1. Si0.875Ge0.125/Si0.03125Ge0.96875 on Si0.75Ge0.25(001): ML-HSE06 + SOC (remark: this method failed a lab check) valence band lineup (Si0.875Ge0.125 measured from Si0.03125Ge0.96875) -0.83 eV
2. film of LaN (100) on HgCdTe2 (001) [zincblende (100)]: ML-r2SCAN+rVV10 (remark: this method failed a lab check) ideal work of separation (W_sep) 0.70 J/m²
3. monolayer α-In2Se3 (tetrahedral In down)/W (110) interface: ML-r2SCAN+rVV10 unrelaxed interfacial cleavage energy 5.14 J/m²
4. monoclinic CuCrCO5 (P2_1/c, no. 14): ML-r2SCAN+rVV10 heat of formation -1.52 eV atom⁻¹
5. amorphous TaO1.276N0.816: ML-r2SCAN+rVV10 (remark: a learned potential made the glass) Young's modulus E 135 GPa
6. trigonal ordered Mo0.125W0.875S2 (P31m, no. 157): ML-DD-r2SCANH with spin-orbit coupling predicted VBM–CBM gap 1.26 eV
7. orthorhombic V7AsO20(001) (Pmma, no. 51), from the bulk band edges: ML-HSE06 E_vac − E_VBM 8.91 eV
8. cubic Ca4Cd2N(331) (Fd-3m, no. 227): ML-r2SCAN surface formation energy 0.71 J/m²
9. tetragonal Li2ZnIn2S5 (P4mm, no. 99): ML-r2SCAN+rVV10 predicted VBM–CBM gap 1.51 eV
10. tetragonal Ba3YZrSnAu9 (P4/mmm, no. 123): ML-r2SCAN heat of formation -0.70 eV atom⁻¹
11. monoclinic Zr4Tl8Co3Bi6 (P2/m, no. 10): ML-r2SCAN heat of formation -0.15 eV atom⁻¹
12. cubic La2YBiC2(301) (Im-3, no. 204): an ML model of the study of adsorption in HSE06 (starting from r2SCAN's structures) H adsorption energy (HSE06) -0.83 eV
13. (H3O)SO3F (Pnma), (120) surface: ML-r2SCAN+rVV10 E_vac − E_VBM 8.50 eV
14. amorphous 54.3ZnO–15.6In2O3–30.1GeO2 (mol%): ML-r2SCAN+rVV10 (remark: a learned potential made the glass) Young's modulus E 90 GPa
15. orthorhombic SnNi(CN)4 (Cmcm, no. 63): ML-r2SCAN+rVV10 and HSE06 high-frequency dielectric constant 3.37
16. K4MgZn3As4 (P4/nmm): ML-r2SCAN isotopically pure average lattice thermal conductivity at 300 K (r2SCAN, BTE) 2.17 W m⁻¹ K⁻¹